amorphous Fe56Ta44 oxide
functional: ML-r²SCAN
remark: a learned potential made the glass
zero-frequency dielectric constant: 17.3